Surrogate-model predictions for real and hypothetical materials (not calculations).

ML-r2SCAN+rVV10 gives Mg₃SnBiH₂F₉ (C2) a predicted minimum direct band gap of 3.93 eV. ML-HSE06 gives SrMg2Bi2 (P-3m1) a predicted minimum direct band gap of 1.29 eV. ML-r2SCAN gives La2WN4 (Fd-3m) a predicted minimum direct band gap of 1.82 eV. ML-HSE06 gives K₂UO₄ (Pccn) a predicted minimum direct band gap of 3.95 eV. ML-r2SCAN+U gives K3NiO3 (P-1) a predicted minimum direct band gap of 1.78 eV. ML-r2SCAN predicts that Ra₃Sc₂UO₉ (P3̄m1) has a predicted minimum direct band gap of 2.07 eV. ML-r2SCAN+rVV10 gives C2H7NCr2S (P21/c) a predicted minimum direct band gap of 1.74 eV. ML-r2SCAN+rVV10 gives Cs₅Ga₃S₇ (C2/m) a predicted minimum direct band gap of 3.25 eV. ML-r2SCAN+U gives ZnFeZrO4 (Imma) a predicted minimum direct band gap of 1.93 eV. ML-r2SCAN+U predicts that K₂Na₃Cu₂Ni₃S₁₀ (R3) has a predicted minimum direct band gap of 0.59 eV. ML-HSE06 predicts that BaPr2MgTe5 (I4/mcm) (remark: 4f levels left out) has a predicted minimum direct band gap of 1.15 eV. ML-r2SCAN+U predicts that CdCoF₅ (P2₁/c) has a predicted minimum direct band gap of 2.53 eV. ML-HSE06 predicts that Cs₂AuAs (Cmcm) has a predicted minimum direct band gap of 1.50 eV. ML-r2SCAN predicts that La(SO4)Cl (P21/c) has a predicted minimum direct band gap of 4.82 eV. ML-HSE06 predicts that BMoF6 (Pbcn) has a predicted minimum direct band gap of 4.49 eV. ML-r2SCAN+rVV10 predicts that Li₂C₂N₈·2H₂O (P1̄) has a predicted minimum direct band gap of 4.43 eV.